cubic Ru₃Al₂Mn₃O₁₂ (Ia3̄d) by ML-r2SCAN+U -> effective mass of electrons 5.2 m_e